# Output of a DFT surrogate for known or invented materials

With ML-r2SCAN+rVV10, we obtain for K2Cd2SbBr3 [P-4m2] a formation energy of -1.17 eV/atom.
With ML-r2SCAN+rVV10, we obtain for W₂V₃S₁₅(100) [P2₁2₁2₁, orthorhombic] (from the bulk band edges) an E_vac − E_VBM of 5.29 eV.
Calculations on NbAu₂(112̄0) (P6/mmm) on Ca₂SnO₄(111) (Pbam) with ML-r2SCAN+rVV10 with HSE06 band edges (remark: this method failed a lab check) yield an n-type Schottky barrier of 1.07 eV.
With ML-r2SCAN, we obtain for In₈CuSc₂(001) [P4/mmm, tetragonal] a surface energy of 0.69 J/m^2.
Calculations on Al₂MgCa₂Si₃O₁₂(010) [P1̄, triclinic] (from the bulk band edges) with ML-r2SCAN yield an E_vac − E_VBM of 7.50 eV.
With ML-HSE06 + spin-orbit coupling, we obtain for InAs₁₋ₓSbₓ (x = 0.1875)/Al₀.₈₇₅Ga₀.₁₂₅As₀.₂₅Sb₀.₇₅, pseudomorphic on InAs(001) (remark: this method failed a lab check) a conduction band step from InAs₀.₈₁₂₅Sb₀.₁₈₇₅ to Al₀.₈₇₅Ga₀.₁₂₅As₀.₂₅Sb₀.₇₅ of 1.22 eV.
With ML-r2SCAN and r2SCAN+rVV10, we obtain for Pt₃ZnS₄ [P4̄3n, cubic] a clamped-ion dielectric permittivity ε(∞) of 12.6.
Calculations on Be4N2HF [I-42m] with ML-r2SCAN yield a r2SCAN electronic dielectric constant of 3.57.
Calculations on an Ag(100) contact to 1L BiOI with ML-r2SCAN+rVV10 yield an unrelaxed work of separation W_sep of 0.50 J/m^2.
With ML-r2SCAN+rVV10 with HSE06 band edges, we obtain for R-3m KLaTe2(10-14) on Cmce LaOS(201) a valence band step from LaOS to KLaTe₂ of 0.19 eV.
With ML-r2SCAN+rVV10, we obtain for double-layer InTeI (remark: this method failed a lab check) an ideal work of separation of 0.197 J/m^2.
Calculations on InₓGa₁₋ₓAs (x = 0.375)/GaAs, pseudomorphic on GaAs₀.₅₆₂₅Sb₀.₄₃₇₅(001) with ML-HSE06 + spin-orbit coupling (remark: this method failed a lab check) yield a conduction band step from In₀.₃₇₅Ga₀.₆₂₅As to GaAs of 0.22 eV.
Calculations on Bi₄Si₃O₁₂(110) (I4̄3d) deposited on AgAlO₂(101̄0) (P6₃/mmc) with ML-r2SCAN+rVV10 with HSE06 band edges yield a valence band step from AgAlO₂ to Bi₄Si₃O₁₂ of -0.87 eV.
With ML-HSE06, we obtain for SnHfS₄ [P2/m, monoclinic] a clamped-ion dielectric permittivity ε(∞) of 6.97.
Calculations on Rh₄Pd₅GaLa₄ [Cm, monoclinic] with ML-r2SCAN yield a shear modulus of 32.1 GPa.
Calculations on amorphous SiO2/HfO2 with an oxide layer of 50% Be and 50% Te with ML-r2SCAN (remark: a learned potential made the glass; this method failed a lab check; the HfO2 is largely crystalline) yield a Vth change of -0.420 V.
With ML-r2SCAN+rVV10 with HSE06 band edges, we obtain for Pm-3m CsBr(110) on R-3m RbPrSe2(10-11) (remark: 4f levels left out) a valence band step from RbPrSe₂ to CsBr of -1.45 eV.
Calculations on MgCrO₅As [C2/c, monoclinic] with ML-r2SCAN+U yield a hole effective mass m_h* of 4.9 m_0.
With ML-r2SCAN+rVV10, we obtain for amorphous La39Hf33Zr28 oxynitride with 38% N (remark: a learned potential made the glass) a ΔE_form of -2.91 eV/atom.
Calculations on Ni₃CoLu₈O₂₀ [C2/c, monoclinic] with ML-HSE06 yield a clamped-ion dielectric permittivity ε(∞) of 5.72.
Calculations on Rb₆TeO₆(101̄0) [R3̄, rhombohedral] with ML-r2SCAN yield an E_vac − E_VBM of 2.31 eV.
Calculations on monolayer SnS on HfSiS with ML-r2SCAN+rVV10 with HSE06 band edges (remark: this method failed a lab check) yield an n-type Schottky barrier of 1.60 eV.
With ML-r2SCAN+rVV10, we obtain for Cu₃In₂Cr₆Se₂O₁₂ [Fd3̄m, cubic] a shear modulus of 64 GPa.
Calculations on an amorphous SiO₂–HfO₂ dielectric stack incorporating a layer of Ba–Pm–O with cation fractions of 75% Ba and 25% Pm with ML-r2SCAN (remark: a learned potential made the glass; this method failed a lab check; the HfO2 is largely crystalline) yield a Vth change of -1.193 V.
With ML-HSE06, we obtain for MgLaBaAsO₆ [F4̄3m, cubic] an estimated bandgap of 4.75 eV.
With ML-DD-RSH-CAM, we obtain for P substituting for N (PN) in yttrium(III) nitride [Fm3̄m, cubic] (remark: further charges may be stable) a donor level (+1/0) above E_v of 0.10 eV.
Calculations on W substituting for K (WK) in MoInPbKO₆ [R3, rhombohedral] (in the growth limit that most favours this defect) with ML-r2SCAN with HSE06 band edges (remark: further charges may be stable) yield an E_form (E_F at midgap) of 0.91 eV.
With ML-r2SCAN+rVV10, we obtain for TiN(001) on top of MoN(0001) (δ-MoN type) (remark: this method failed a lab check) a work of separation W_sep of 2.59 J/m^2.
Calculations on the (10-12) surface of LaMnSb [P63/mmc] with ML-r2SCAN yield an electron work function of 3.22 eV.
With ML-r2SCAN, we obtain for In₄TiHf₄C₈(201) [C2, monoclinic] an electron work function of 4.13 eV.
Calculations on Y3IO6 [Fmm2] with ML-r2SCAN+U yield a hole effective mass m_h* of 2.22 m_0.
With ML-HSE06, we obtain for N substituting for Te (NTe) in CdAg₂GeTeSe₃ [Cm, monoclinic] (remark: further charges may be stable) an acceptor level (0/-1) above E_v of 0.05 eV.